crystalline Ta3HfN4 in contact with a-Al2O3
functional: ML-r2SCAN
remark: a learned potential made the glass; this method failed a lab check
EWF: 4.72 eV

crystalline GaW in contact with a-HfO2, with 7 interfacial O atoms per nm²
functional: ML-r2SCAN
remark: a learned potential made the glass; this method failed a lab check
EWF: 4.49 eV

La3Y in contact with a-ZrO2, with 7 interfacial O atoms per nm²
functional: ML-r2SCAN
remark: a learned potential made the glass; this method failed a lab check
EWF: 3.53 eV

Pd3Ta in contact with a-HfO2
functional: ML-r2SCAN
remark: a learned potential made the glass; this method failed a lab check
EWF: 4.31 eV

Re3Pt on amorphous Al2O3
functional: ML-r2SCAN
remark: a learned potential made the glass; this method failed a lab check
EWF: 4.61 eV

Ni3Mn in contact with a-HfO2
functional: ML-r2SCAN
remark: a learned potential made the glass; this method failed a lab check
EWF: 4.27 eV

largely disordered TiHf on amorphous HfO2 with 4.5 O/nm² between them
functional: ML-r2SCAN
remark: a learned potential made the glass; this method failed a lab check
EWF: 3.55 eV

Sn3Co in contact with a-ZrO2
functional: ML-r2SCAN
remark: a learned potential made the glass; this method failed a lab check
EWF: 4.28 eV

crystalline TaTiN2 in contact with a-SiO2
functional: ML-r2SCAN
remark: a learned potential made the glass; this method failed a lab check
EWF: 4.79 eV

largely disordered Al3Ti in contact with a-Al2O3, with 7 interfacial O atoms per nm²
functional: ML-r2SCAN
remark: a learned potential made the glass; this method failed a lab check
EWF: 3.46 eV

ZrSi on amorphous HfO2
functional: ML-r2SCAN
remark: a learned potential made the glass; this method failed a lab check
EWF: 3.61 eV

crystalline SnWN2 on amorphous HfO2 with 2 O/nm² between them
functional: ML-r2SCAN
remark: a learned potential made the glass; this method failed a lab check
EWF: 4.53 eV

Mg3Al on amorphous HfSiO4 with 7 O/nm² between them
functional: ML-r2SCAN
remark: a learned potential made the glass; this method failed a lab check
EWF: 3.63 eV

crystalline PtTa in contact with a-HfO2
functional: ML-r2SCAN
remark: a learned potential made the glass; this method failed a lab check
EWF: 4.20 eV

Al3Tl in contact with a-Al2O3
functional: ML-r2SCAN
remark: a learned potential made the glass; this method failed a lab check
EWF: 3.62 eV

Fe3Cu in contact with a-HfO2
functional: ML-r2SCAN
remark: a learned potential made the glass; this method failed a lab check
EWF: 4.09 eV